compound  space group  system  functional  remark  result
(1 0 1)-oriented GeS2 surface  I-42d  from the bulk band edges  ML-r2SCAN meta-GGA  -  valence band maximum below the vacuum level 6.7 eV
amorphous Ge66Sn34 oxide  -  -  ML-r2SCAN+rVV10  a learned potential made the glass  Young modulus 68 GPa
BaF2 (111) [Fm-3m] covered by Au (111) [Fm-3m], fit 2  -  -  ML-r2SCAN+rVV10 with HSE06 band edges  this method failed a lab check  Schottky barrier Φn 4.4 eV
NiMg2Ca  Cmcm  -  ML-r2SCAN meta-GGA  without LO-TO splitting  highest phonon wavenumber at q = 0 (without LO–TO splitting) 281 cm⁻¹
SbH3SO4F6  P-1  Ti substituting for H  ML-r2SCAN+rVV10 with HSE06 band edges  further charges may be stable  trap level Et − Ev (-1/0) 5.9 eV
Al3Sr3Ge2SbO14  P321  Mn substituting for Sr, in the growth that favours it most  ML-r2SCAN with HSE06 band edges  further charges may be stable  defect formation energy with EF halfway between the VBM and CBM 1.4 eV
(0001)-oriented YPbTlBr6 surface  P-31c  -  ML-r2SCAN+rVV10  -  specific surface energy 0.1 J m-2
Nb2SnAgS4  P-3m1  -  ML-r2SCAN meta-GGA  -  modulus of rigidity 33 GPa
Sc3HfFePt3Ge4  R3m  -  ML-r2SCAN+rVV10  -  B0 140 GPa
ULiKTe3  Cmcm  -  ML-r2SCAN and r2SCAN+rVV10  -  static relative permittivity 12
W (100)/single-layer MoS2 junction  -  -  ML-r2SCAN+rVV10 with HSE06 band edges  this method failed a lab check  Schottky barrier Φn 0.8 eV
(10-11)-oriented Er4Ba3O9 surface  R32  -  ML-r2SCAN meta-GGA  4f levels left out  valence band maximum below the vacuum level 4.6 eV
VN (110) with a Nb (110) overlayer  -  -  ML-r2SCAN+rVV10  this method failed a lab check  interfacial cleavage energy 4.4 J m-2
Re2P on a BAs (110) substrate  -  -  ML-r2SCAN with HSE06 band edges  this method failed a lab check  Schottky barrier Φn 1.4 eV
AlErCdTe4  I-4  at 300 K  ML-r2SCAN+rVV10  -  isotopically pure lattice thermal conductivity 1.1 W/(m·K)
FeBSe3  R-3  -  ML-HSE06 hybrid DFT  -  predicted electronic band gap 0.7 eV